Surrogate-model predictions for known or invented materials (not simulated directly):

- Ba₇SiS₁₆O₄₈ (No. 157): ML-r2SCAN bulk modulus B 31.1 GPa
- Cs₂CdBrCl₆ (No. 139): ML-r²SCAN+rVV10 hole eff. mass 1.82 m_e